GaInTe (P3m1) by ML-r2SCAN -> formation energy -0.17 eV/atom